Estimated by a model fitted to DFT

{"formula": "monoclinic HfO2", "sg": "P21/c", "case": "B on Hf's site next to Si on Hf's site", "xc": "ML-predicted HSE06", "binding energy (positive if they attract) (B_Hf(0) + Si_Hf(+1) → B_Hf–Si_Hf(+1)) [eV]": 1.21}
{"formula": "bixbyite indium oxide", "sg": "Ia3̄", "case": "In-site W next to In-site Ti (W_In–Ti_In)", "xc": "surrogate HSE06", "binding energy (positive if they attract) (Fermi level at the conduction band's bottom) [eV]": -0.51}
{"formula": "wurtzite gallium nitride", "sg": "P6₃mc", "case": "Ga self-interstitial next to interstitial F (Gaᵢ–Fᵢ)", "xc": "estimated HSE06", "binding energy (positive if they attract) (F_i(-1) + Ga_i(+1) → F_i–Ga_i(0)) [eV]": 1.11}
{"formula": "cubic gallium arsenide", "case": "Ga-site W next to Ga-site P (W_Ga–P_Ga)", "xc": "estimated HSE06", "binding energy (positive if they attract) (P_Ga(0) + W_Ga(-1) → P_Ga–W_Ga(-1)) [eV]": 0.44}
{"formula": "4H-silicon carbide", "case": "interstitial Fe next to C-site Sb (Feᵢ–Sb_C)", "xc": "ML-HSE06", "binding energy (positive if they attract) (Sb_C(+1) + Fe_i(0) → Sb_C–Fe_i(+1)) [eV]": 0.25}
{"formula": "ordered Hf₀.₅Zr₀.₅O₂", "sg": "Pc", "case": "interstitial N next to the Hf self-interstitial (Nᵢ–Hfᵢ), long-range-ordered alloy", "xc": "estimated HSE06", "binding energy (positive if they attract) (Hf_i(+3) + N_i(-1) → Hf_i–N_i(+2)) [eV]": 1.41}
{"formula": "diamond cubic Si", "sg": "Fd-3m", "case": "vacancy of Si next to interstitial Cr", "xc": "surrogate HSE06", "binding energy (positive if they attract) (v_Si(0) + Cr_i(+1) → v_Si–Cr_i(+1)) [eV]": 2}
{"formula": "wurtzite AlN", "sg": "P63mc", "case": "P on Al's site next to Ti on Al's site", "xc": "ML-HSE06", "binding energy (positive if they attract) (P_Al(0) + Ti_Al(-1) → P_Al–Ti_Al(-1)) [eV]": 0.99}
{"formula": "theta-alumina", "sg": "C2/m", "case": "interstitial Be next to Al-site Zn (Beᵢ–Zn_Al)", "xc": "estimated HSE06", "binding energy (positive if they attract) (Zn_Al(-1) + Be_i(0) → Zn_Al–Be_i(-1)) [eV]": 0.45}
{"formula": "rutile SnO2", "sg": "P42/mnm", "case": "interstitial Cr next to interstitial Li", "xc": "ML-HSE06", "binding energy (positive if they attract) (Cr_i(+3) + Li_i(+1) → Cr_i–Li_i(+4)) [eV]": -0.91}
{"formula": "HfSiO4", "sg": "I41/amd", "case": "Ba on Hf's site next to Ta on Si's site", "xc": "ML-predicted HSE06", "binding energy (positive if they attract) (between neutral defects) [eV]": 4.67}
{"formula": "monoclinic ZrO2", "sg": "P21/c", "case": "As on O's site next to Y on Zr's site", "xc": "estimated HSE06", "binding energy (positive if they attract) (between neutral defects) [eV]": 2.43}
{"formula": "carbon", "sg": "Fd3̄m", "case": "interstitial F next to substitutional O (Fᵢ–O_C)", "xc": "estimated HSE06", "binding energy (positive if they attract) (O_C(+2) + F_i(-1) → O_C–F_i(+1)) [eV]": 5.27}
{"formula": "alpha-germanium", "case": "interstitial C next to substitutional N (Cᵢ–N_Ge)", "xc": "ML-estimated HSE06", "binding energy (positive if they attract) (N_Ge(-1) + C_i(0) → N_Ge–C_i(-1)) [eV]": 2.57}
{"formula": "bixbyite yttrium oxide", "case": "O vacancy defect next to Y-site Sn (Vac_O–Sn_Y)", "xc": "estimated HSE06", "binding energy (positive if they attract) (Sn_Y(+1) + v_O(0) → Sn_Y–v_O(+1)) [eV]": 1.46}
{"formula": "zinc-blende Si₀.₅Ge₀.₅", "case": "interstitial Li next to Si-site Sb (Liᵢ–Sb_Si), long-range-ordered alloy", "xc": "ML-HSE06", "binding energy (positive if they attract) (Sb_Si(+1) + Li_i(+1) → Sb_Si–Li_i(+2)) [eV]": -0.28}
{"formula": "alpha-quartz silica", "case": "interstitial Cu next to Si-site Sc (Cuᵢ–Sc_Si)", "xc": "ML-predicted HSE06", "binding energy (positive if they attract) (Sc_Si(-1) + Cu_i(+1) → Sc_Si–Cu_i(0)) [eV]": 1.56}